A fitted model's guesses:

ML-r²SCAN+rVV10 gives AcAgSeO (space group R-3m) a CBM effective mass of 0.274 m_0.

ML-r²SCAN+rVV10 gives C14H10O4Te2 (space group C2/c) a CBM effective mass of 3.0 m_0.

ML-r2SCAN meta-GGA gives PrBi2O4I (space group P4/mmm) a CBM effective mass of 0.235 m_0.

ML-r2SCAN meta-GGA predicts that monoclinic SbN2O7 (space group P2_1, no. 4) has a CBM effective mass of 8.0 m_0.

ML-r²SCAN+U gives SrMn(CO3)2 (space group P-42c) a CBM effective mass of 1.13 m_0.

ML-r²SCAN+rVV10 predicts that tetragonal CsEuBrCl2 (space group P4/mbm, no. 127) has a CBM effective mass of 0.45 m_0.

ML-r²SCAN+rVV10 predicts that Tl2Nb4O11 (space group C2) has a CBM effective mass of 1.66 m_0.

ML-r²SCAN+U gives monoclinic calcium pyrovanadate (Ca2V2O7) (space group P2_1/c, no. 14) a CBM effective mass of 12.0 m_0.

ML-r²SCAN+rVV10 gives orthorhombic BaSn2S5 (space group Pccn, no. 56) a CBM effective mass of 0.43 m_0.

ML-r2SCAN meta-GGA gives orthorhombic Na6As2PN3O6 (space group Cmc2_1, no. 36) a CBM effective mass of 0.55 m_0.

ML-r2SCAN meta-GGA gives monoclinic Nd15ScO24 (space group C2, no. 5) a CBM effective mass of 0.59 m_0.

ML-r2SCAN meta-GGA gives orthorhombic BiNb3O9 (space group C222_1, no. 20) a CBM effective mass of 1.68 m_0.

ML-r²SCAN+rVV10 predicts that monoclinic K3LuB7H9NCl7 (space group C2, no. 5) has a CBM effective mass of 1.55 m_0.

ML-r2SCAN meta-GGA gives tetragonal Hg2InAlSe4 (space group I-42m, no. 121) a CBM effective mass of 0.150 m_0.

ML-r²SCAN+rVV10 predicts that orthorhombic Li(NH3)SiH4 (space group Pnma, no. 62) has a CBM effective mass of 0.94 m_0.

ML-r²SCAN+rVV10 predicts that monoclinic PdSiSe3 (space group C2/m, no. 12) has a CBM effective mass of 0.43 m_0.

ML-r²SCAN+U predicts that orthorhombic K3V4O8(TeO3)2Cl (space group Pnnm, no. 58) has a CBM effective mass of 12.1 m_0.

ML-r2SCAN meta-GGA predicts that KH2 (space group P4/nmm) has a CBM effective mass of 0.84 m_0.

ML-r²SCAN+rVV10 predicts that orthorhombic RbHo3Te5 (space group Pnma, no. 62) has a CBM effective mass of 0.56 m_0.

ML-r²SCAN+rVV10, without spin-orbit coupling, over all directions predicts that orthorhombic LaTiSe3 (space group Pnma, no. 62) has a CBM effective mass of 1.37 m_0.

ML-r²SCAN+rVV10 gives Ca2As2O7 (space group C2/m) a CBM effective mass of 0.52 m_0.

ML-r²SCAN+U gives orthorhombic Rb2Fe2O(SbO4)2 (space group Pnma, no. 62) a CBM effective mass of 1.27 m_0.

ML-r2SCAN meta-GGA predicts that NaBiWO4(SeO4) (space group I-4) has a CBM effective mass of 1.22 m_0.

ML-r2SCAN meta-GGA gives CaCoF5 (space group P21/c) a CBM effective mass of 48 m_0.

ML-r²SCAN+U gives triclinic Li3UMn2Mo4F30 (space group P-1, no. 2) a CBM effective mass of 30 m_0.

ML-r²SCAN+rVV10 gives triclinic C11H11NO4Se (space group P-1, no. 2) a CBM effective mass of 5.3 m_0.

ML-r²SCAN, without spin-orbit coupling, over all directions gives trigonal MgAlO(AsO4) (space group P3m1, no. 156) a CBM effective mass of 0.46 m_0.

ML-r²SCAN+U gives monoclinic Tl2NiSnO6 (space group C2, no. 5) a CBM effective mass of 0.189 m_0.

ML-r2SCAN meta-GGA predicts that monoclinic Ba2PdIrO6 (space group C2/m, no. 12) has a CBM effective mass of 9.0 m_0.

ML-r²SCAN+U predicts that tetragonal NiCo2V2O8 (space group I4_1/acd, no. 142) has a CBM effective mass of 9.4 m_0.

ML-r²SCAN+rVV10 predicts that Na9Sc3SnI2Cl18 (space group P1) has a CBM effective mass of 13.7 m_0.

ML-r²SCAN+rVV10 predicts that rhombohedral MnC2S6 (space group R3, no. 146) has a CBM effective mass of 2.54 m_0.